Compound, Method, Interfacial energy per unit area (γ_int) [J m-2]
NbSi2 on ZnO(10-10), ML-r2SCAN, 1.3